TiHgAl2As4 (titanium mercury aluminum arsenide) (I-4, tetragonal) | ML-DD-r2SCANH with spin-orbit coupling | predicted E_gap: 1.4 eV
Pd (Fm-3m), dilute La solute | ML-r²SCAN | E_sol relative to the pure solute element: -2.6 eV
crystalline TaTc–zirconia interface | ML-r²SCAN (remark: a learned potential made the glass; this method failed a lab check) | Φm,eff: 3.9 eV
AgHgGeO3 (Cm) | ML-r²SCAN | predicted E_gap: 1.2 eV